Learned estimates of DFT results for possibly hypothetical materials:

- ordered Cs0.75Rb0.75Na0.5MgF4 [P213, no. 198]: ML-r2SCAN + SOC spin splitting of the conduction band 0.0 meV